| Formula | Space group | Theory | Result |
|---|---|---|---|
| monoclinic CdGeSe3 | C2, no. 5 | ML-HSE | electronic permittivity 6.7 |
| tetragonal Ga4SnAs2Se | I-4, no. 82 | ML-r²SCAN | electronic permittivity by r2SCAN 14 |
| monoclinic Sr10(AsO4)6S | Pc, no. 7 | ML-r²SCAN | electronic permittivity 3.0 |
| Tl5Si3Sn2O14 | C2/c | ML-HSE | electronic permittivity 4.3 |
| Sr4GePb3O12 | P-1 | ML-r²SCAN | electronic permittivity by r2SCAN 5.5 |
| hexagonal CuCrO2 | P6_3/mmc, no. 194 | ML-HSE | electronic permittivity 5.6 |
| GdBiFe2O6 | Pmn21 | ML-r²SCAN | electronic permittivity 6.8 |
| monoclinic RbCuTeSe3 | C2/c, no. 15 | ML-r²SCAN | electronic permittivity by r2SCAN 10 |
| cubic YGaO3 | Pm-3m, no. 221 | ML-r²SCAN | electronic permittivity by r2SCAN 4.6 |
| AgGaCl4 | P-42c | ML-r²SCAN | electronic permittivity 2.9 |
| monoclinic KLiBeCl4 | P2_1/m, no. 11 | ML-r²SCAN | electronic permittivity 2.5 |
| orthorhombic Ag5SbO4 | Cmc2_1, no. 36 | ML-r²SCAN | electronic permittivity by r2SCAN 6.8 |